Task: estimate the ML-HSE06 + spin-orbit coupling result for an InₓAl₁₋ₓP (x = 0.9375)/In₀.₈₇₅Al₀.₁₂₅As₀.₂₅P₀.₇₅ heterostructure on InP(001) (remark: this method failed a lab check).
Answer: hole barrier from the first layer into the second -0.1 eV

Task: estimate the ML-HSE06 + spin-orbit coupling result for an In₀.₃₁₂₅Ga₀.₆₈₇₅As₀.₅Sb₀.₅/Cd₀.₅₆₂₅Mg₀.₄₃₇₅S₀.₉₃₇₅Te₀.₀₆₂₅ heterostructure on In₀.₅₅Ga₀.₄₅As(001) (remark: this method failed a lab check).
Answer: hole barrier from the first layer into the second 1.8 eV

Q: What does ML-HSE06 + spin-orbit coupling give for a Si₀.₇₅Ge₀.₁₂₅Sn₀.₁₂₅/Si₀.₄₆₈₇₅Ge₀.₅Sn₀.₀₃₁₂₅ heterostructure on Ge(001) (remark: this method failed a lab check)?
A: The hole barrier from the first layer into the second is -0.1 eV.

Task: estimate the ML-HSE06 + spin-orbit coupling result for an InₓGa₁₋ₓP (x = 0.3125)/GaP heterostructure on Al₀.₇₅Ga₀.₂₅As(001) (remark: this method failed a lab check).
Answer: hole barrier from the first layer into the second -0.1 eV